Estimates for ideal, clean interfaces

| formula | method | remark | work of separation [J/m²] |
|---|---|---|---|
| Al(001) deposited on Sn-terminated SrSnO3(010) | ML-estimated r2SCAN+rVV10 | this method failed a lab check: a work of adhesion's change between two substrates | 2.3 |
| monoclinic Hf2Te(001)/trigonal Er2O2Se(01-11) stack | ML-estimated r2SCAN+rVV10 | this method failed a lab check: work of separation | 1.42 |